Machine-learning estimates, not calculations

| crystal | symmetry | case | functional | remark | result |
|---|---|---|---|---|---|
| zinc-blende AlAs | F-43m | Sr on Al's site next to interstitial Ni | estimated HSE06 hybrid DFT | shallow levels aren't counted | transition level ε(0/1-) measured from the VBM 0.96 eV |
| GaN | - | Ag at the Ga position complexed with As at the N position | ML-HSE06 hybrid DFT | - | binding energy (neutral pair from neutral constituents, isolated defects minus complex) 1.29 eV |
| ceria (CeO2) | - | Ba at the Ce position complexed with Na at the Ce position | estimated HSE06 hybrid DFT | - | binding energy (Ba(Ce) (q = -1) + Na(Ce) (q = -1) ⇌ (Ba(Ce)–Na(Ce)) (q = -2), isolated defects minus complex) 0.99 eV |
| GaAs | - | Se at the As position complexed with Si at the Ga position | ML-HSE06 hybrid DFT | shallow levels aren't counted | transition level ε(2+/0) measured down from the CBM 0.24 eV |
| cubic diamond (C) | - | substitutional Cl atom complexed with a substitutional Sn atom | surrogate HSE06 hybrid DFT | - | binding energy (Cl(C) (q = -1) + Sn(C) (q = 0) ⇌ (Cl(C)–Sn(C)) (q = -1), isolated defects minus complex) 2.49 eV |
| diamond cubic Si | Fd-3m | Au on Si's site next to interstitial Cu | ML-HSE06 hybrid DFT | - | binding energy (Au(Si) (q = -1) + Cu(i) (q = +1) ⇌ (Au(Si)–Cu(i)) (q = 0), isolated defects minus complex) 0.87 eV |
| c-BN | - | Mn at the B position complexed with Zn at the B position | surrogate HSE06 hybrid DFT | shallow levels aren't counted | transition level ε(1+/0) measured from the VBM 1.41 eV |
| AlN | - | As at the Al position complexed with Si at the Al position | estimated HSE06 hybrid DFT | shallow levels aren't counted | transition level ε(1-/2-) measured from the VBM 5.55 eV |
| HfO2 | Pca21 | Te on O's site next to interstitial Cr | ML-HSE06 hybrid DFT | - | binding energy (Fermi level at the conduction band minimum, isolated defects minus complex) 0.45 eV |
| 4H-SiC | P63mc, No. 186 | B at the C position complexed with vanadium in an interstitial position | ML-predicted HSE06 hybrid DFT | - | binding energy (B(C) (q = -1) + vanadium(i) (q = +1) ⇌ (B(C)–vanadium(i)) (q = 0), isolated defects minus complex) 1.15 eV |
| HfSiO4 | I41/amd | Si on Hf's site next to W on Hf's site | ML-HSE06 hybrid DFT | - | binding energy (neutral pair from neutral constituents, isolated defects minus complex) 0.14 eV |
| C-type Y2O3 | - | Sc at the Y position complexed with K in an interstitial position | surrogate HSE06 hybrid DFT | shallow levels aren't counted | transition level ε(0/1-) measured from the VBM 5.58 eV |
| β-Si3N4 | - | H in an interstitial position complexed with K in an interstitial position | ML-estimated HSE06 hybrid DFT | - | binding energy (neutral pair from neutral constituents, isolated defects minus complex) 4.01 eV |
| 2H-MoS2 | - | In at the Mo position complexed with H in an interstitial position | ML-estimated HSE06 hybrid DFT | - | binding energy (neutral pair from neutral constituents, isolated defects minus complex) 1.66 eV |
| 2H-WSe2 | P63/mmc, No. 194 | C in an interstitial position complexed with vanadium in an interstitial position | ML-HSE06 hybrid DFT | - | binding energy (C(i) (q = 0) + vanadium(i) (q = +1) ⇌ (C(i)–vanadium(i)) (q = +1), isolated defects minus complex) 1.53 eV |
| wurtzite BeO | P63mc | B on Be's site next to Si on Be's site | ML-estimated HSE06 hybrid DFT | - | binding energy (Fermi level at the valence band maximum, isolated defects minus complex) -1.36 eV |